Calculated results with some random noise added

approximate HSE06 hybrid DFT predicts that the vacancy–Sc complex (V_O–Sc_Zr) in monoclinic zirconia (P21/c, No. 14) has a (+/0) donor level above the valence band of 4.05 eV.
approximate HSE06 hybrid DFT gives the W–Sn complex (W_Hf–Sn_Hf) in monoclinic hafnium oxide a (+/0) donor level above the valence band of 3.75 eV.